{"compound": "LaRu2/4H-SiC(0001) interface", "method": "ML-r2SCAN with HSE06 band edges", "remark": "this method failed a lab check", "electron Schottky barrier [eV]": 1.15}
{"compound": "Li2PbSiSe4", "space_group": "Cm", "method": "ML-r²SCAN", "effective mass of holes [m_0]": 0.67}
{"compound": "Si0.57La0.3B0.13O1.78 glass", "method": "ML-r2SCAN+rVV10", "remark": "a learned potential made the glass", "formation energy [eV per atom]": -3.18}
{"compound": "Pb3MnO2(NdO3)2", "space_group": "C2/m", "method": "ML-HSE", "high-frequency dielectric constant": 5.30}
{"compound": "Cu7Ga", "space_group": "Fm-3m", "system": "neutral Ga vacancy, Ga-rich", "method": "ML-r²SCAN", "formation enthalpy [eV]": 1.63}
{"compound": "Na3Tb6YIn2S15", "space_group": "Cmc21", "method": "ML-HSE", "remark": "4f levels left out", "estimated band gap [eV]": 2.77}
{"compound": "Ge2HgO3", "space_group": "Cc", "method": "ML-HSE", "high-frequency dielectric constant": 4.69}
{"compound": "RbZr4Y5", "space_group": "Pm", "method": "ML-r²SCAN", "bulk elastic modulus [GPa]": 37.1}
{"compound": "CaSc9Ga15O39", "space_group": "Pa-3", "method": "ML-HSE", "estimated band gap [eV]": 3.02}
{"compound": "TiO2(110) [P42/mnm] grown on tetragonal CdZnTe2(112) [zincblende (110)]", "method": "ML-r2SCAN+rVV10 with HSE06 band edges", "VBM of TiO2 relative to CdZnTe2 [eV]": -2.74}
{"compound": "TiBa4Pt", "space_group": "F-43m", "method": "ML-r²SCAN", "estimated band gap [eV]": 0.00}
{"compound": "LaGeSi", "space_group": "Imma", "method": "ML-r²SCAN", "electron-phonon resistivity at 300 K [uOhm cm]": 30.1}